# Surrogate-model predictions for real and hypothetical materials

[ML-r²SCAN with HSE06 band edges] monoclinic Ba2Ge3Se8 [C2/m], Se self-interstitial (remark: further charges may be stable): (+1/0) defect level below the bottom of the conduction band = 1.29 eV
[ML-DD-RSH-CAM] ZnScGaTiO6 [P21/m], Ti on Zn's site (remark: further charges may be stable): (+1/0) defect level below the bottom of the conduction band = 1.06 eV
[ML-r²SCAN with HSE06 band edges] triclinic AlTl6OF11 [P-1], Al vacancy defect (remark: further charges may be stable): (+1/0) defect level below the bottom of the conduction band = 2.85 eV
[ML-r²SCAN with HSE06 band edges] ZnSnAsN [I-42d], Mn on Sn's site (remark: further charges may be stable): (+1/0) defect level below the bottom of the conduction band = 0.44 eV
[ML-DD-RSH-CAM] rock-salt NaH, H vacancy defect (remark: further charges may be stable): (+1/0) defect level below the bottom of the conduction band = 2.18 eV
[ML-r²SCAN with HSE06 band edges] orthorhombic MgZn2O3 [Imm2], Al substitutional on Zn (remark: further charges may be stable): (+1/0) defect level below the bottom of the conduction band = 0.06 eV
[ML-r²SCAN with HSE06 band edges] orthorhombic WMoO6 [Amm2], Hf substitutional on W (remark: further charges may be stable): (+1/0) defect level below the bottom of the conduction band = 1.87 eV
[ML-hybrid DFT (HSE06)] orthorhombic MgP [P212121], N substitutional on P (remark: further charges may be stable): (+1/0) defect level below the bottom of the conduction band = 1.57 eV
[ML-r²SCAN with HSE06 band edges] orthorhombic Sr7GeN6 [Pbcn], C substitutional on N (remark: further charges may be stable): (+1/0) defect level below the bottom of the conduction band = 1.47 eV
[ML-DD-RSH-CAM] cubic In4As3P [P-43m], Mg in an interstitial position (remark: further charges may be stable): (+1/0) defect level below the bottom of the conduction band = 0.00 eV
[ML-hybrid DFT (HSE06)] monoclinic BiSe2 [P21/c], H in an interstitial position (remark: further charges may be stable): (+1/0) defect level below the bottom of the conduction band = 0.03 eV
[ML-hybrid DFT (HSE06)] trigonal Ba2CaC3N6 [P3m1], O substitutional on N (remark: further charges may be stable): (+1/0) defect level below the bottom of the conduction band = 1.39 eV
[ML-hybrid DFT (HSE06)] tetragonal La2Ag2O2TeSe [P4mm], Ce substitutional on La (remark: further charges may be stable): (+1/0) defect level below the bottom of the conduction band = 1.40 eV
[ML-r²SCAN with HSE06 band edges] orthorhombic MgSO4 [Cmcm], N substitutional on O (remark: further charges may be stable): (+1/0) defect level below the bottom of the conduction band = 6.82 eV
[ML-r²SCAN with HSE06 band edges] tetragonal CuAlSi2As4 [I-42m], H in an interstitial position (remark: further charges may be stable): (+1/0) defect level below the bottom of the conduction band = 0.41 eV
[ML-r²SCAN+rVV10 with HSE06 band edges] BeSbP [C2], As on P's site (remark: further charges may be stable): (+1/0) defect level below the bottom of the conduction band = 1.09 eV
[ML-r²SCAN with HSE06 band edges] Ge3O3N2 [Cmcm], Cr on Ge's site (remark: further charges may be stable): (+1/0) defect level below the bottom of the conduction band = 2.69 eV
[ML-DD-RSH-CAM] MgAl2GeN4 [I-42m], N vacancy (remark: further charges may be stable): (+1/0) defect level below the bottom of the conduction band = 1.22 eV
[ML-r²SCAN with HSE06 band edges] Hf3GeO8 [P-43m], Ti on Hf's site (remark: further charges may be stable): (+1/0) defect level below the bottom of the conduction band = 5.28 eV
[ML-r²SCAN with HSE06 band edges] Rb2UF8 [I4/mmm], Rb vacancy (remark: further charges may be stable): (+1/0) defect level below the bottom of the conduction band = 4.18 eV
[ML-r²SCAN with HSE06 band edges] triclinic Li2W2O7 [P-1], H in an interstitial position (remark: further charges may be stable): (+1/0) defect level below the bottom of the conduction band = 1.45 eV
[ML-hybrid DFT (HSE06)] tetragonal Ca2ZnN2 [I4/mmm], Ga substitutional on Zn (remark: further charges may be stable): (+1/0) defect level below the bottom of the conduction band = 0.50 eV
[ML-r²SCAN+rVV10 with HSE06 band edges] Cu2CdSnTe3S [Cm], Sb on Sn's site (remark: further charges may be stable): (+1/0) defect level below the bottom of the conduction band = 0.31 eV
[ML-hybrid DFT (HSE06)] Ra3Ga6Hg3O14 [Pbcn], Br on O's site (remark: further charges may be stable): (+1/0) defect level below the bottom of the conduction band = 0.48 eV
[ML-r²SCAN with HSE06 band edges] orthorhombic Sc2HfS5 [Pnma], Hf-on-Sc antisite defect (remark: further charges may be stable): (+1/0) defect level below the bottom of the conduction band = 0.05 eV
[ML-hybrid DFT (HSE06)] tetragonal TiSnO4 [I41md], P substitutional on Sn (remark: further charges may be stable): (+1/0) defect level below the bottom of the conduction band = 0.49 eV
[ML-hybrid DFT (HSE06)] Mg2VN3 [Cmc21], Si on V's site (remark: further charges may be stable): (+1/0) defect level below the bottom of the conduction band = 2.78 eV
[ML-hybrid DFT (HSE06)] wurtz-stannite Cu2HgSiSe4, F substitutional on Se (remark: further charges may be stable): (+1/0) defect level below the bottom of the conduction band = 0.00 eV
[ML-hybrid DFT (HSE06)] trigonal Zn2SeS [P3m1], Si substitutional on Zn (remark: further charges may be stable): (+1/0) defect level below the bottom of the conduction band = 0.61 eV
[ML-DD-RSH-CAM] K3TaSe4 [Pnma], W on Ta's site (remark: further charges may be stable): (+1/0) defect level below the bottom of the conduction band = 1.65 eV
[ML-r²SCAN with HSE06 band edges] monoclinic NdCuS2 [P21/c], Al substitutional on Cu (remark: further charges may be stable; 4f levels left out): (+1/0) defect level below the bottom of the conduction band = 0.36 eV
[ML-r²SCAN with HSE06 band edges] tetragonal MgSnAs2 [I-42d], Ni substitutional on Mg (remark: further charges may be stable): (+1/0) defect level below the bottom of the conduction band = 1.15 eV